Machine-learning estimates, not calculations

With ML-estimated r2SCAN, we obtain for vacancy-mediated Cl diffusion in AlAs (F-43m) (zinc-blende, on As's site, paired with a vacancy of As, charge +1) an activation energy for migration of 2.57 eV. With ML-r2SCAN, we obtain for the +2 state of Si-site As with an adjacent Si vacancy in Si (Fd-3m) (diamond-cubic) a kinetic barrier to long-range diffusion of 1.44 eV. With ML-estimated HSE06, we obtain for interstitially diffusing Sb in the +3 charge state in BeO (wurtzite) a migration barrier of 2.48 eV. Calculations on Te at a site normally held by N paired with the B-on-Si substitution at nearest-neighbour distance in β-Si3N4 with surrogate HSE06 yield a binding energy for E_F pinned at the conduction band's bottom of 0.59 eV. Calculations on substitutional P on the Al site paired with an extra Cu atom between lattice sites at nearest-neighbour distance in α-Al2O3 (R-3c) with surrogate HSE06 (remark: shallow levels aren't counted) yield a -1/-3 thermodynamic level (from VBM) of 6.94 eV. With surrogate HSE06, we obtain for substitutional As on the S site in the first coordination shell of the Al-on-Zn substitution in zinc-blende ZnS (F-43m) a stabilization energy of the pair in Al_Zn(+1) + As_S(-1) → Al_Zn–As_S(0) of 0.82 eV. Calculations on the nearest-neighbour configuration of the Ba_Hf substitutional defect and the Y-on-Hf substitution in HfZrO4 (Pc) (an ordered alloy) with ML-predicted HSE06 (remark: shallow levels aren't counted) yield a +2/+1 charge-state transition energy above the VBM of 0.51 eV. Calculations on a complex of Mo substituting for In and an extra, interstitial N atom in bixbyite In2O3 (Ia-3) with estimated HSE06 (remark: shallow levels aren't counted) yield a ε(+4/+2) referenced to the valence band edge of 0.53 eV. Calculations on the 1NN complex of O at an interstitial site with interstitial Be in monoclinic ZrO2 (P21/c) with ML-predicted HSE06 (remark: shallow levels aren't counted) yield a transition level above valence band (+3/+2) of 0.47 eV. With estimated HSE06, we obtain for interstitial chlorine beside a Zn_Al substitution in rhombohedral LaAlO3 a pair binding energy for a Fermi level at the valence band's top of 0.3 eV. Calculations on the P_O-N_i complex in monoclinic HfO2 (P21/c) with estimated HSE06 (remark: shallow levels aren't counted) yield a thermodynamic +1/0 level above the valence band of 2.92 eV. With ML-estimated HSE06, we obtain for Ge on Si's site next to a vacancy of C in 3C-SiC a stabilization energy of the pair in Ge_Si(0) + v_C(+2) → Ge_Si–v_C(+2) of 0.43 eV.